Estimates, from a fitted model

For each compound: ML-estimated band-gap energy [eV]; ML-estimated static dielectric constant
Ni2As1.3P0.7O7 = 4.10 7.4
RbScTe₂ (R-3m, #166) = 1.71 13.1
Rb₆Dy₂₁S₃₄Cl = 2.35 13.4
Ba3Hf2TiS9 = 1.18 70
CsGd₂CuSe₄ = 1.63 13.6
P₂Ir₂O₉ = 1.45 8.2
B₀.₉₆O₀.₀₄ = 1.78 9.6
BaLa2Se4 = 2.19 17.9
Pr₄Ti(SeO)₄ = 0.42 29.7
Na₂La₂Sb₂S₉ = 2.05 18.3
Mg₀.₉Ge₀.₁Cl₂ = 5.81 7.2
Sr₂S₂O₇ = 7.68 12.0
EuErCuSe3 = 1.78 13.8
YAl₃Pb₂O₈ = 4.22 18.1
Be₀.₄Sr₀.₆Ag₂SnSe₄ = 1.37 13.4
P42/nmc Cd3As0.98P1.02 = 0.22 23.1
Lu₂In₄O₉ (Pbam, #55) = 3.58 12.9
RbSbTe₁.₅S₀.₅ = 0.82 19.6
K₃Ga₃Si₇S₂₀ = 3.72 8.4
Y₄NS₃F₃ = 2.98 15.4
CsO₂Yb = 4.24 15.9
Be₀.₉₈Cu₁.₉₄₇₅Ag₀.₁₀₂₅Sn₀.₉₉Se₄ = 1.26 11.6
Sr₃InTe₄Cl = 2.07 12.7
BaSr₇Si₃O₁₄ = 5.91 13.3